Estimates, from a fitted model

Table. ML-estimated enthalpy of formation from the elements [eV/atom].
MoO5 | -1.16
F4FeLi | -2.77
Pt2Ti | -0.84
AuIn11Pd4Te8 | -0.41
Bi4O11P2 (#2) | -1.87
Ca4Fe2O7 | -2.71
Ta2Zr | -0.05
Nb3Ni | -0.11